Surrogate-model predictions for real and hypothetical materials:

At the ML-r²SCAN level, Ag2 Ba8 Cu1 Si2 W1 (space group Cmcm, no. 63) shows an interband contribution to ε2 at 0.5 eV of 27.0.
According to ML-r²SCAN, Hf40Ti7Zn32Ni (space group P4/mmm) has an interband contribution to ε2 at 2 eV of 24.3.